Predictions of a model fitted to DFT (not first-principles results)

With ML-r2SCAN with HSE06's shift, we obtain for amorphous Se$_{54}$In$_{23}$Sn$_{14}$As$_{9}$ (remark: a learned potential made the glass; this method failed a lab check) a predicted Tauc band gap of 1.01 eV. With ML-r2SCAN with HSE06's shift, we obtain for amorphous Ge$_{34}$Zn$_{23}$Se$_{22}$Sb$_{21}$ (remark: a learned potential made the glass; this method failed a lab check) a predicted Tauc band gap of 0.57 eV. With ML-r2SCAN with HSE06's shift, we obtain for amorphous Nb$_{2}$O$_{5}$-ZrO$_{2}$ (34.7 mol% ZrO$_{2}$, balance Nb$_{2}$O$_{5}$) (remark: a learned potential made the glass; this method failed a lab check) a predicted Tauc band gap of 4.21 eV. Calculations on amorphous B$_{2}$O$_{3}$-TeO$_{2}$-CaO (33.8 mol% TeO$_{2}$ and 12.3 mol% CaO, balance B$_{2}$O$_{3}$) with ML-r2SCAN with HSE06's shift (remark: a learned potential made the glass; this method failed a lab check) yield a predicted Tauc band gap of 4.29 eV. With ML-r2SCAN with HSE06's shift, we obtain for amorphous As46Al33Ga16Zn5 oxide (remark: a learned potential made the glass; this method failed a lab check) a predicted Tauc band gap of 4.38 eV. With ML-r2SCAN with HSE06's shift, we obtain for amorphous La68Al12Cu10In10 oxynitride with 46% N (remark: a learned potential made the glass; this method failed a lab check) a predicted Tauc band gap of 2.76 eV. Calculations on amorphous Te$_{68}$In$_{32}$ with ML-r2SCAN with HSE06's shift (remark: a learned potential made the glass; this method failed a lab check) yield a predicted Tauc band gap of 0.87 eV. With ML-r2SCAN with HSE06's shift, we obtain for amorphous Te$_{46}$Ge$_{31}$Se$_{23}$ (remark: a learned potential made the glass; this method failed a lab check) a predicted Tauc band gap of 0.74 eV. Calculations on amorphous Si$_{0.72}$Al$_{0.28}$O$_{0.78}$N$_{0.72}$ with ML-r2SCAN with HSE06's shift (remark: a learned potential made the glass; this method failed a lab check) yield a predicted Tauc band gap of 5.22 eV. With ML-r2SCAN with HSE06's shift, we obtain for amorphous SiO$_{2}$-Li$_{2}$O-Al$_{2}$O$_{3}$ (16.2 mol% Li$_{2}$O and 8.8 mol% Al$_{2}$O$_{3}$, balance SiO$_{2}$) (remark: a learned potential made the glass; this method failed a lab check) a predicted Tauc band gap of 6.81 eV. Calculations on amorphous Al$_{2}$O$_{3}$-HfO$_{2}$-ZrO$_{2}$ (32.5 mol% Al$_{2}$O$_{3}$ and 9.3 mol% ZrO$_{2}$, balance HfO$_{2}$) with ML-r2SCAN with HSE06's shift (remark: a learned potential made the glass; this method failed a lab check) yield a predicted Tauc band gap of 5.62 eV. Calculations on amorphous Fe51Si49 oxide with ML-r2SCAN with HSE06's shift (remark: a learned potential made the glass; this method failed a lab check) yield a predicted Tauc band gap of 4.46 eV. With ML-r2SCAN with HSE06's shift, we obtain for amorphous Zr87Al13 oxide (remark: a learned potential made the glass; this method failed a lab check) a predicted Tauc band gap of 5.14 eV. Calculations on amorphous HfO$_{2}$-ZrO$_{2}$-Al$_{2}$O$_{3}$ (36.2 mol% ZrO$_{2}$ and 13 mol% Al$_{2}$O$_{3}$, balance HfO$_{2}$) with ML-r2SCAN with HSE06's shift (remark: a learned potential made the glass; this method failed a lab check) yield a predicted Tauc band gap of 5.34 eV. Calculations on amorphous Si$_{0.62}$Zr$_{0.25}$Al$_{0.13}$O$_{0.77}$N$_{0.77}$ with ML-r2SCAN with HSE06's shift (remark: a learned potential made the glass; this method failed a lab check) yield a predicted Tauc band gap of 3.74 eV. Calculations on amorphous Ag18Sb34Se48 with ML-r2SCAN with HSE06's shift (remark: a learned potential made the glass; this method failed a lab check) yield a predicted Tauc band gap of 0.87 eV. With ML-r2SCAN with HSE06's shift, we obtain for amorphous Ge$_{44}$Te$_{36}$Se$_{20}$ (remark: a learned potential made the glass; this method failed a lab check) a predicted Tauc band gap of 0.53 eV. Calculations on amorphous Ta$_{2}$O$_{5}$-Al$_{2}$O$_{3}$-HfO$_{2}$ (33.3 mol% HfO$_{2}$ and 25 mol% Al$_{2}$O$_{3}$, balance Ta$_{2}$O$_{5}$) with ML-r2SCAN with HSE06's shift (remark: a learned potential made the glass; this method failed a lab check) yield a predicted Tauc band gap of 4.86 eV. With ML-r2SCAN with HSE06's shift, we obtain for amorphous ZnO/B$_{2}$O$_{3}$-doped Ta$_{2}$O$_{5}$ (13.1 mol% ZnO and 6.5 mol% B$_{2}$O$_{3}$) (remark: a learned potential made the glass; this method failed a lab check) a predicted Tauc band gap of 4.69 eV. With ML-r2SCAN with HSE06's shift, we obtain for amorphous As$_{59}$Te$_{41}$ (remark: a learned potential made the glass; this method failed a lab check) a predicted Tauc band gap of 0.67 eV. With ML-r2SCAN with HSE06's shift, we obtain for amorphous Nb$_{2}$O$_{5}$-PbO-TeO$_{2}$-SiO$_{2}$ (37.3 mol% PbO, 20.5 mol% Nb$_{2}$O$_{5}$ and 3.6 mol% SiO$_{2}$, balance TeO$_{2}$) (remark: a learned potential made the glass; this method failed a lab check) a predicted Tauc band gap of 3.73 eV. Calculations on amorphous Ge37P8Se55 with ML-r2SCAN with HSE06's shift (remark: a learned potential made the glass; this method failed a lab check) yield a predicted Tauc band gap of 1.23 eV. Calculations on amorphous Ca40S60 with ML-r2SCAN with HSE06's shift (remark: a learned potential made the glass; this method failed a lab check) yield a predicted Tauc band gap of 3.42 eV. Calculations on amorphous Al$_{2}$O$_{3}$-SiO$_{2}$-MgO (39.7 mol% SiO$_{2}$ and 18.4 mol% MgO, balance Al$_{2}$O$_{3}$) with ML-r2SCAN with HSE06's shift (remark: a learned potential made the glass; this method failed a lab check) yield a predicted Tauc band gap of 5.79 eV.